Ce<sub>2</sub>Cu<sub>4</sub>As<sub>5</sub> (I4/mmm) by ML-r²SCAN => absorption of a small sphere in water (700 to 1350 nm) 5.26 μm²/μm³
ZnAg2Ir3Pt15Au7 (Cmmm) by ML-r²SCAN => absorption of a small sphere in water (700 to 1350 nm) 2.72 μm²/μm³
LaRhSi (Pnma) by ML-r²SCAN => absorption of a small sphere in water (700 to 1350 nm) 5.34 μm²/μm³
Sc<sub>8</sub>CoCu<sub>2</sub> (C2/m) by ML-r²SCAN => absorption of a small sphere in water (700 to 1350 nm) 5.13 μm²/μm³
MgPd<sub>3</sub>Zn<sub>2</sub> (Cmmm) by ML-r²SCAN => absorption of a small sphere in water (700 to 1350 nm) 4.53 μm²/μm³
CeY<sub>7</sub>Ge<sub>2</sub>Se<sub>2</sub>S<sub>4</sub> (P2/m) by ML-r2SCAN+rVV10 => absorption of a small sphere in water (700 to 1350 nm) 12.8 μm²/μm³
La<sub>10</sub>Si<sub>2</sub>Sn<sub>2</sub>RhAu<sub>6</sub> (Cm) by ML-r²SCAN => absorption of a small sphere in water (700 to 1350 nm) 5.82 μm²/μm³
Ba<sub>2</sub>PdZn<sub>6</sub>Al (C2/m) by ML-r²SCAN => absorption of a small sphere in water (700 to 1350 nm) 4.68 μm²/μm³
Ta<sub>3</sub>Zn<sub>2</sub>N (P4<sub>1</sub>32) by ML-r²SCAN => absorption of a small sphere in water (700 to 1350 nm) 3.97 μm²/μm³
Hf<sub>5</sub>NbMn<sub>6</sub> (Immm) by ML-r²SCAN => absorption of a small sphere in water (700 to 1350 nm) 7.09 μm²/μm³
Ba3Hf2RhSe6 (P2) by ML-r²SCAN => absorption of a small sphere in water (700 to 1350 nm) 4.86 μm²/μm³
La<sub>3</sub>CuZn<sub>2</sub> (P4/mmm) by ML-r²SCAN => absorption of a small sphere in water (700 to 1350 nm) 5.53 μm²/μm³